ML estimates for possibly hypothetical materials

With ML-r²SCAN+rVV10 with HSE06 band edges, we obtain for Sc (0001) bonded to zircon-structured ZrSiO4 (100) an electron barrier of 1.35 eV.
With ML-r²SCAN+rVV10 with HSE06 band edges, we obtain for TiAl (101) bonded to monazite-structured LaPO4 (010) an electron barrier of 2.77 eV.
Calculations on Al (001) bonded to antifluorite-structured Na2O (111) with ML-r²SCAN+rVV10 with HSE06 band edges yield an electron barrier of 2.53 eV.
With ML-r²SCAN+rVV10 with HSE06 band edges, we obtain for Pb(001) on ZnF2(100) (rutile structure) an electron barrier of 0.29 eV.
With ML-r²SCAN+rVV10 with HSE06 band edges, we obtain for Re (0001) bonded to fluorite-structured BaF2 (110) an electron barrier of 3.41 eV.
Calculations on Au (001) bonded to rutile-structured MgF2 (101) with ML-r²SCAN+rVV10 with HSE06 band edges yield an electron barrier of 3.82 eV.
Calculations on Ni (111) bonded to scheelite-structured SrMoO4 (001) with ML-r²SCAN+rVV10 with HSE06 band edges yield an electron barrier of 0.99 eV.
Calculations on Co (0001) bonded to scheelite-structured LiYF4 (101) with ML-r²SCAN+rVV10 with HSE06 band edges yield an electron barrier of 4.26 eV.
Calculations on Mo (110) bonded to BaO-ended cubic perovskite-structured BaZrO3 (001) with ML-r²SCAN+rVV10 with HSE06 band edges yield an electron barrier of 1.01 eV.
Calculations on NiAl(110) on ZnTiO3(0001) (ilmenite structure) with ML-r²SCAN+rVV10 with HSE06 band edges yield an electron barrier of 1.32 eV.
Calculations on Hf (0001) bonded to rock salt-structured KBr (001) with ML-r²SCAN+rVV10 with HSE06 band edges yield an electron barrier of 1.40 eV.
Calculations on Pd (111) bonded to rock salt-structured CaO (001) with ML-r²SCAN+rVV10 with HSE06 band edges yield an electron barrier of 3.23 eV.
Calculations on Cu3Au (111) bonded to In2O3 (01−12) (corundum type) with ML-r²SCAN+rVV10 with HSE06 band edges yield an electron barrier of 0.06 eV.
With ML-r²SCAN+rVV10 with HSE06 band edges, we obtain for NiAl (110) bonded to β-NaFeO2-structured MgSiN2 (100) an electron barrier of 3.16 eV.
With ML-r²SCAN+rVV10 with HSE06 band edges, we obtain for Al(111) on Si2N2O(010) (sinoite structure) an electron barrier of 3.78 eV.
Calculations on TiN (001) bonded to In2O3 (11−20) (corundum type) with ML-r²SCAN+rVV10 with HSE06 band edges yield an electron barrier of -0.74 eV.
Calculations on CuZn (110) bonded to SiO2 (100) (rutile type) with ML-r²SCAN+rVV10 with HSE06 band edges yield an electron barrier of 2.44 eV.
Calculations on Ag (111) bonded to wurtzite-structured BeO (10−10) with ML-r²SCAN+rVV10 with HSE06 band edges yield an electron barrier of 5.25 eV.
With ML-r²SCAN+rVV10 with HSE06 band edges, we obtain for La (111) bonded to Al2O3 (01−12) (corundum type) an electron barrier of 3.12 eV.
With ML-r²SCAN+rVV10 with HSE06 band edges, we obtain for Cr (110) bonded to fluorite-structured CeO2 (111) an electron barrier of 0.61 eV.
Calculations on Sn (100) bonded to ZrO2 (210) (polar orthorhombic hafnia type) with ML-r²SCAN+rVV10 with HSE06 band edges yield an electron barrier of 1.83 eV.
Calculations on Ga(010) on ScN(001) (rock salt structure) with ML-r²SCAN+rVV10 with HSE06 band edges yield an electron barrier of -0.23 eV.
Calculations on Os (0001) bonded to fluorite-structured SrF2 (111) with ML-r²SCAN+rVV10 with HSE06 band edges yield an electron barrier of 3.80 eV.
With ML-r²SCAN+rVV10 with HSE06 band edges, we obtain for Cu3Au (111) bonded to TiO2 (001) (brookite type) an electron barrier of 0.59 eV.
Calculations on Sc(0001) on BaF2(111) (fluorite structure) with ML-r²SCAN+rVV10 with HSE06 band edges yield an electron barrier of 1.54 eV.
Calculations on Pt3Sn (111) bonded to fluorite-structured CaF2 (111) with ML-r²SCAN+rVV10 with HSE06 band edges yield an electron barrier of 4.41 eV.
Calculations on Pd(111) on SiC(11−20) (4H structure) with ML-r²SCAN+rVV10 with HSE06 band edges yield an electron barrier of 1.77 eV.
With ML-r²SCAN+rVV10 with HSE06 band edges, we obtain for CuAu (101) bonded to SiO2 (110) (rutile type) an electron barrier of 3.51 eV.
Calculations on Y (0001) bonded to rock salt-structured LiCl (001) with ML-r²SCAN+rVV10 with HSE06 band edges yield an electron barrier of 2.38 eV.
Calculations on Sn (100) bonded to andalusite-structured Al2SiO5 (001) with ML-r²SCAN+rVV10 with HSE06 band edges yield an electron barrier of 3.49 eV.
Calculations on Al (001) bonded to BaO-ended cubic perovskite-structured BaSnO3 (001) with ML-r²SCAN+rVV10 with HSE06 band edges yield an electron barrier of -0.70 eV.
With ML-r²SCAN+rVV10 with HSE06 band edges, we obtain for V(110) on Sc2Si2O7(110) (thortveitite structure) an electron barrier of 1.52 eV.